Estimated by a model fitted to DFT

[ML-r2SCAN] SiC, -1 state of the interstitial Au atom, 3C: migration barrier = 1.88 eV
[ML-predicted r2SCAN] cuprite Cu2O, Hf(i) with charge +4: kinetic barrier to long-range diffusion = 1.1 eV